These calculated values have been blurred a little, so none is exact.

With approximate r2SCAN, the highest transition state energy for dopant hopping for Sn migration by the vacancy mechanism in GaAs (F-43m, zinc-blende, on Ga's site, paired with a vacancy of Ga, charge -2) is about 2.18 eV.
According to approximate HSE06, the highest transition state energy for dopant hopping for B migration by the vacancy mechanism in GaP (F-43m, zinc-blende, on Ga's site, paired with a vacancy of Ga, charge -3) (remark: The lowest form's or the saddle's largest moves, in the smaller cell and then in HSE06, add up to over 0.8 Å, so HSE06's value is less sure) equals about 3.25 eV.
For the highest transition state energy for dopant hopping of vacancy-mediated platinum diffusion on the rhodium sublattice in fcc Rh, approximate r2SCAN yields about 2.00 eV.
For vacancy-mediated nickel diffusion on the beryllium sublattice in wurtzite BeO (2- charge state, unpaired electrons: 2), the highest transition state energy for dopant hopping at the approximate r2SCAN level of theory is about 0.06 eV.
In approximate r2SCAN, the highest transition state energy for dopant hopping associated with N migration by the vacancy mechanism in WSe2 (P63/mmc, bulk 2H, on Se's site, paired with a vacancy of Se, charge -1) is 2.45 eV.
The approximate r2SCAN prediction for the highest transition state energy for dopant hopping of vacancy-mediated nitrogen diffusion on the oxygen sublattice in polar orthorhombic HfO₂ (1+ charge state) is 1.6 eV.
In approximate HSE06, the highest transition state energy for dopant hopping associated with vacancy-mediated aluminum diffusion on the zinc sublattice in zinc-blende SeZn (1- charge state) is about 1.7 eV.
The approximate HSE06 highest transition state energy for dopant hopping for vacancy-mediated lithium diffusion on the beryllium sublattice in wurtzite BeO (3- charge state) (remark: The guest and the vacancy have formal charges of one sign, so they may repel, and be kept together only by the definition) is about 0.89 eV.
In the approximate r2SCAN description of F migration by the vacancy mechanism in Y2O3 (Ia-3, bixbyite, on O's site, paired with a vacancy of O, charge +1), the highest transition state energy for dopant hopping is about 1.88 eV.
Going by approximate HSE06, the highest transition state energy for dopant hopping for F migration by the vacancy mechanism in ZnO (P63mc, wurtzite, on O's site, paired with a vacancy of O, charge +3) (remark: The guest and the vacancy have formal charges of one sign, so they may repel, and be kept together only by the definition; The lowest form's or the saddle's largest moves, in the smaller cell and then in HSE06, add up to over 0.8 Å, so HSE06's value is less sure) should be about 0.44 eV.
Checked the approximate HSE06 highest transition state energy for dopant hopping for vacancy-mediated magnesium diffusion on the tin sublattice in rutile O₂Sn (6- charge state) (remark: r2SCAN's barrier changed by -0.51 eV from the smaller supercell to the larger, so it may not be converged in the cell's size; The guest and the vacancy have formal charges of one sign, so they may repel, and be kept together only by the definition; In r2SCAN a form with the empty site further from the guest, or the host further rearranged, lies up to 1.0 eV below the lowest compact form; In r2SCAN, at the lowest form, a mostly filled level lies 0.35 eV above the host's conduction edge, so with that method's gap the defect may not hold this charge there) and got 1.36 eV.
According to approximate r2SCAN, the highest transition state energy for dopant hopping for vacancy-mediated silicon diffusion on the gallium sublattice in zinc-blende GaSb (2- charge state) equals about 2.00 eV.
For the highest transition state energy for dopant hopping of Au migration by the vacancy mechanism in TaN (P-6m2, WC-type, on Ta's site, paired with a vacancy of Ta), approximate r2SCAN yields about 1.83 eV.
Here the highest transition state energy for dopant hopping for vacancy-mediated carbon diffusion on the oxygen sublattice in wurtzite BeO (neutral charge state) is given by approximate HSE06 as 1.80 eV.
